Approximate values from a learned model for possibly hypothetical materials (not simulated directly):

monoclinic PrRbP₄O₁₂ [No. 15], at 300 kelvin | ML-DFT (r2SCAN) | thermal diffusivity due to phonons 0.6 mm²/s
orthorhombic GaRhBa₂Se₅ [No. 36], at 300 kelvin | ML-r2SCAN+rVV10 | thermal diffusivity due to phonons 1.0 mm²/s
orthorhombic NbLa₃O₇ [No. 62], at 300 kelvin | ML-DFT (r2SCAN) | thermal diffusivity due to phonons 0.8 mm²/s
Cs2MnGeTe2Se2 [C2], at 300 K | ML-DFT (r2SCAN) | thermal diffusivity due to phonons 0.4 mm²/s
hexagonal Nb₃LaS₆ [No. 193], at 300 kelvin | ML-DFT (r2SCAN) | thermal diffusivity due to phonons 6 mm²/s
Sr4Zn2WMoO12 [C2/m], at 300 K | ML-DFT (r2SCAN) | thermal diffusivity due to phonons 0.7 mm²/s
Ac4Zn3Ge5O19 [P-1], at 300 K | ML-DFT (r2SCAN) | thermal diffusivity due to phonons 0.8 mm²/s
triclinic Bi₄La₂Se₇ [No. 1], at 300 kelvin | ML-r2SCAN+rVV10 | thermal diffusivity due to phonons 0.5 mm²/s